Estimates, from a fitted model

# ML-estimated band gap energy [eV]; ML-estimated highest zone-centre phonon frequency [cm⁻¹]
Li2Sm2SiS6 is 3.1 533
Ba4In2Cu2Re2O13 is 0.55 715
Bi1.53In0.47Se3 is 0.61 189
In2Cu0.03Ag1.97Bi2S3Cl8 (P-62c) is 2.1 340
BiCs4.7Co2.3O12 is 1.6 870
O0.9Si0.1 is 4.1 1561
Ga3TlSe2P2 is 1.7 371
LiErS1.9O0.1 is 3.6 359